Calculated results with some random noise added

{"formula": "diamond cubic elemental silicon", "case": "Sn_Si–B_Si pair", "xc": "approximate HSE06", "association energy for neutral defects (isolated defects minus complex) [eV]": 0.2}
{"formula": "4H-SiC", "sg": "P63mc", "case": "N on C's site next to O on C's site", "xc": "approximate HSE06", "association energy for neutral defects (isolated defects minus complex) [eV]": 0.29}
{"formula": "rutile GeO2", "sg": "P42/mnm", "case": "interstitial H next to interstitial H", "xc": "approximate HSE06", "association energy for neutral defects (isolated defects minus complex) [eV]": -0.36}
{"formula": "wurtzite gallium(III) nitride", "sg": "#186", "case": "Zn_Ga–Ge_Ga pair", "xc": "approximate HSE06", "association energy for neutral defects (isolated defects minus complex) [eV]": 3.64}
{"formula": "HfO2", "sg": "Pca21", "case": "Ta on Hf's site next to Y on Hf's site", "xc": "approximate HSE06", "remark": "some electrons of Ta_Hf–Y_Hf(-4) may be the host's own; some electrons of Ta_Hf(-3) may be the host's own", "association energy for (Ta_Hf-Y_Hf)′′′′ formed from Ta_Hf′′′ + Y_Hf′ (isolated defects minus complex) [eV]": -0.66}
{"formula": "CuAu-I ordered InGaAs2", "case": "C_As–Be_Ga pair, modeled as an ordered alloy", "xc": "approximate HSE06", "association energy for EF = Ev + Eg/2 (isolated defects minus complex) [eV]": -0.62}
{"formula": "monoclinic ZrO2", "sg": "P21/c", "case": "Al on Zr's site next to Ge on Zr's site", "xc": "approximate HSE06", "association energy for neutral defects (isolated defects minus complex) [eV]": 0.62}
{"formula": "zinc-blende GaAs", "sg": "F-43m", "case": "C on As's site next to a vacancy of As", "xc": "approximate HSE06", "remark": "v_As can rearrange into a lower defect", "association energy for (C_As-Va_As)′′ formed from C_As′ + Va_As′ (isolated defects minus complex) [eV]": -0.02}
{"formula": "hexagonal lanthanum(III) oxide", "sg": "#164", "case": "Zr_La–Si_La pair", "xc": "approximate HSE06", "remark": "the host may rearrange around Si_La–Zr_La(0)", "association energy for (Si_La-Zr_La)× formed from Si_La′ + Zr_La• (isolated defects minus complex) [eV]": 0.54}
{"formula": "tetragonal strontium titanium oxide", "sg": "#140", "case": "La_Sr–F_O pair", "xc": "approximate HSE06", "remark": "sensitive to the host's soft mode; the perfect host can distort, which the reference lacks", "association energy for (F_O-La_Sr)•• formed from F_O• + La_Sr• (isolated defects minus complex) [eV]": -0.01}
{"formula": "β-gallia", "sg": "#12", "case": "Va_Ga–S_O pair", "xc": "approximate HSE06", "remark": "S_O–v_Ga(+5) may not be converged; S_O–v_Ga can rearrange into a lower defect; S_O(+4) may not be converged; the host may rearrange around S_O(+4); v_Ga(+1) can rearrange into a lower defect; the host may rearrange around v_Ga(+1); v_Ga can rearrange into a lower defect", "association energy for (S_O-Va_Ga)••••• formed from S_O•••• + Va_Ga• (isolated defects minus complex) [eV]": 7.73}
{"formula": "α-quartz SiO2", "sg": "P3221", "case": "As on Si's site next to C on O's site", "xc": "approximate HSE06", "remark": "As_Si–C_O(+4) may not be converged; As_Si–C_O can rearrange into a lower defect; the host may rearrange around As_Si–C_O(+4)", "association energy for (As_Si-C_O)•••• formed from As_Si• + C_O•• + h⁺ (isolated defects minus complex) [eV]": -0.05}
{"formula": "α-SnO", "sg": "P4/nmm", "case": "F on O's site next to a vacancy of O", "xc": "approximate HSE06", "association energy for (F_O-Va_O)• formed from F_O• + Va_O× (isolated defects minus complex) [eV]": -0.22}
{"formula": "monoclinic indium gallium zinc oxide (InGaZnO4)", "sg": "#10", "case": "Zn_Ga–Hf_In pair, modeled as an ordered alloy", "xc": "approximate HSE06", "association energy for neutral defects (isolated defects minus complex) [eV]": 2.64}
{"formula": "diamond-cubic Ge", "sg": "Fd-3m", "case": "Ga on Ge's site next to Ga on Ge's site", "xc": "approximate HSE06", "remark": "Ga_Ge–Ga_Ge(0) may not be converged", "association energy for neutral defects (isolated defects minus complex) [eV]": -0.44}
{"formula": "bixbyite indium sesquioxide", "case": "N_O–F_O pair", "xc": "approximate HSE06", "association energy for (F_O-N_O)• formed from F_O• + N_O× (isolated defects minus complex) [eV]": 0.34}
{"formula": "α-aluminium oxide", "case": "Zr_Al–Zn_Al pair", "xc": "approximate HSE06", "remark": "Zn_Al–Zr_Al(-3) has rearranged away from the named sites; some electrons of Zn_Al–Zr_Al(-3) may be the host's own", "association energy for n-type limit, EF = Ec (isolated defects minus complex) [eV]": 0.07}
{"formula": "2H-MoS2", "sg": "P63/mmc", "case": "F on S's site next to Ta on Mo's site", "xc": "approximate HSE06", "association energy for p-type limit, EF = Ev (isolated defects minus complex) [eV]": 1.03}
{"formula": "2H-tungsten(IV) selenide", "case": "H_i–Va_W pair", "xc": "approximate HSE06", "association energy for (Va_W-H_i)× formed from Va_W′ + H_i• (isolated defects minus complex) [eV]": 0.92}
{"formula": "cubic scandium(III) oxide", "sg": "#206", "case": "Va_O–Al_Sc pair", "xc": "approximate HSE06", "association energy for (Al_Sc-Va_O)•• formed from Al_Sc× + Va_O•• (isolated defects minus complex) [eV]": 0.96}
{"formula": "B4 zinc(II) oxide", "case": "S_O–Ag_Zn pair", "xc": "approximate HSE06", "remark": "Ag_Zn–S_O(+5) can rearrange into a lower defect; Ag_Zn–S_O(+5) has rearranged away from the named sites; the host may rearrange around Ag_Zn–S_O(+5); Ag_Zn–S_O(+5) may not be converged; the host may rearrange around S_O(+2)", "association energy for p-type limit, EF = Ev (isolated defects minus complex) [eV]": 4.06}
{"formula": "β-trisilicon tetranitride", "case": "Si_N–Si_N pair", "xc": "approximate HSE06", "association energy for (Si_N-Si_N)•• formed from Si_N• + Si_N• (isolated defects minus complex) [eV]": -0.53}
{"formula": "2H-aluminium nitride", "case": "Zn_Al–S_N pair", "xc": "approximate HSE06", "association energy for (S_N-Zn_Al)× formed from S_N• + Zn_Al′ (isolated defects minus complex) [eV]": 1.14}
{"formula": "monoclinic hafnium zirconate (HfZrO4)", "sg": "#7", "case": "Si_Hf–Al_Zr pair, modeled as an ordered alloy", "xc": "approximate HSE06", "remark": "the host may rearrange around Al_Zr–Si_Hf(+1)", "association energy for (Al_Zr-Si_Hf)• formed from Al_Zr× + Si_Hf• (isolated defects minus complex) [eV]": 0.47}